Crystal, Symmetry, Case, Theory, Result
Mg2SnGeN4, Pmn21, (010) surface, ML-RPBE, Ead of H using RPBE -0.35 eV
SrPt2, P-3m1, (0001) surface, ML-DFT-r2SCAN, work function φ 2.33 eV